Task: estimate the ML-DFT (r2SCAN) result for PdLa<sub>5</sub>Ge (#156).
Answer: ΔH<sub>f</sub> -0.48 eV atom⁻¹

Q: What does ML-r2SCAN+rVV10 give for MgMnTe4 (P21/c)?
A: The ΔH<sub>f</sub> is -0.55 eV atom⁻¹.

Task: estimate the ML-DFT (r2SCAN) result for Ag<sub>3</sub>MgF<sub>8</sub> (#8).
Answer: ΔH<sub>f</sub> -1.86 eV atom⁻¹

Task: estimate the ML-DFT (r2SCAN) result for Hf<sub>5</sub>ThBe<sub>3</sub>N<sub>10</sub> (#212).
Answer: ΔH<sub>f</sub> -1.59 eV atom⁻¹

Q: What does ML-DFT (r2SCAN) give for Mg<sub>5</sub>Ni<sub>18</sub>Ir<sub>2</sub>Se<sub>3</sub> (#187)?
A: The ΔH<sub>f</sub> is -0.16 eV atom⁻¹.

Q: What does ML-DFT (r2SCAN) give for Cd2Ti4N3 (R-3m)?
A: The ΔH<sub>f</sub> is -1.38 eV atom⁻¹.

Q: What does ML-r2SCAN+U give for SbPW<sub>2</sub>O<sub>10</sub> (#215)?
A: The ΔH<sub>f</sub> is -2.05 eV atom⁻¹.

Task: estimate the ML-DFT (r2SCAN) result for AuAl<sub>5</sub>Si<sub>4</sub> (#6).
Answer: ΔH<sub>f</sub> -0.02 eV atom⁻¹